Within ML-r2SCAN+rVV10 with HSE06 band edges, Fm-3m ThN(111) on R-3m Sr3P2O8(0001) (remark: this method failed a lab check) is found to have an E_c − E_F at the interface of 2.33 eV.